ML-r2SCAN with hybrid band edges predicts that amorphous Lu0.7Ge0.3O1.65 on GaN (remark: a learned potential made the glass; this method failed a lab check) has an electron barrier height of 1.38 eV. ML-r2SCAN+rVV10 predicts that K2La3Pd9As3Zn4 (Pm) has a shear modulus μ of 25.3 GPa. ML-DFT (r2SCAN) gives the (10-11) Au2Ni2Si surface (P-3m1) an adsorption energy of CO calculated with the r²SCAN functional of -1.56 eV. ML-DD-RSH-CAM gives an O_i center in Zr2Y2Se7O25 (P3) (remark: further charges may be stable) a charge-state transition level (0/+) referenced to the VBM of 2.88 eV. ML-r2SCAN+U predicts that NiNa6O4 (P42/nmc) has an effective mass (holes) of 20.4 m_e. ML-r2SCAN+rVV10 gives C10H12F6NO2P (P-1) a CBM effective mass of 7.1 m_e. ML-r2SCAN+rVV10 predicts that a Pb(100) contact to WSi2N4 monolayer has an unrelaxed work of separation W_sep of 0.28 J/m². ML-r2SCAN+rVV10 with HSE06 band edges gives a P_Sb center in RbSb2 (C2/m) (in the growth that favours it most) (remark: further charges may be stable) a defect formation enthalpy with the Fermi energy at midgap of 0.08 eV. ML-r2SCAN+rVV10 gives C10H14CuN2O6Se (P-1) a bulk modulus B0 of 19.7 GPa. ML-DFT (r2SCAN) predicts that a neutral Te vacancy in BeTe (F-43m) (Te-rich) has a ΔEf of 4.81 eV. ML-r2SCAN and r2SCAN+rVV10 predicts that Ag6Ba6Te6Se2S (C2/c) has an εs of 14.9. an ML model of a dielectric-dependent hybrid + spin-orbit coupling gives the KTaO3/Pb0.5Ca0.5SnO3 heterojunction on LaScO3(001) (remark: this method failed a lab check) a valence band discontinuity ΔEv (positive if higher in KTaO3) of -0.59 eV. ML-r2SCAN+rVV10 with HSE06 band edges gives Pnma NaMgF3(010) on Pn-3m Cu2O(111) a valence band discontinuity ΔEv (positive if higher in NaMgF3) of -4.80 eV. ML-r2SCAN with HSE06 band edges predicts that a N_i center in PdMgN2 (R-3m) (remark: further charges may be stable) has a charge-state transition level (0/+) referenced to the VBM of 0.71 eV. ML-r2SCAN+rVV10 with HSE06 band edges gives P on S's site in Al3H7S (P3m1) (in the growth that favours it most) (remark: further charges may be stable) a defect formation enthalpy with the Fermi energy at midgap of 1.34 eV. ML-DFT (r2SCAN) predicts that Sn7InBa2 (P-4m2) has an estimated energy gap of 0.00 eV.